Estimated by a model fitted to DFT

ML-predicted r2SCAN+rVV10 run on trigonal MgCl₂ (0001) covered by marcasite-type CuSe₂ (101) (remark: this method failed a lab check: work of separation) finished: interface separation energy = 0.17 J m⁻²
ML-predicted r2SCAN+rVV10 run on orthorhombic Nb₃B₄ (001) covered by cubic LaPb₃ (100) finished: interface separation energy = 2.38 J m⁻²
ML-predicted r2SCAN+rVV10 run on tetragonal MnIr (110) covered by hexagonal Hf₅Al₃N (0001) finished: interface separation energy = 4.48 J m⁻²
ML-predicted r2SCAN+rVV10 run on cubic LaRu₂ (110) covered by cubic Nb₃Sn (110) finished: interface separation energy = 5.62 J m⁻²
ML-predicted r2SCAN+rVV10 run on cubic ScAl₃ (110) covered by orthorhombic Mo₂C (101) finished: interface separation energy = 4 J m⁻²
ML-predicted r2SCAN+rVV10 run on film of Co (0001) on Sr-ended SrHfO₃ (010) (remark: this method failed a lab check: a work of adhesion's change between two substrates) finished: work of interfacial separation per unit area = 1.27 J m⁻²
ML-predicted r2SCAN+rVV10 run on rhombohedral MgPSe₃ (0001) covered by hexagonal Mg (0001) (remark: this method failed a lab check: work of separation) finished: interface separation energy = 0.28 J m⁻²
ML-predicted r2SCAN+rVV10 run on hexagonal NbAu₂ (112̄0) covered by monoclinic Nb₆C₅ (021) finished: interface separation energy = 3.22 J m⁻²
ML-predicted r2SCAN+rVV10 run on 413 MAX phase AlTi₄N₃ (0001) covered by cubic Pd₁₃Te₃ (111) finished: interface separation energy = 4.34 J m⁻²
ML-predicted r2SCAN+rVV10 run on hexagonal ScB₂ (101̄1) covered by tetragonal Ba₂Nb₅O₉ (001) finished: interface separation energy = 1.87 J m⁻²
ML-predicted r2SCAN+rVV10 run on orthorhombic GeS (100) covered by cubic LaPb₃ (100) (remark: this method failed a lab check: work of separation) finished: interface separation energy = 0.89 J m⁻²
ML-predicted r2SCAN+rVV10 run on film of Nb (110) on α-cristobalite-type SiO₂ (111) (remark: this method failed a lab check: a work of adhesion's change between two substrates) finished: work of interfacial separation per unit area = 1.53 J m⁻²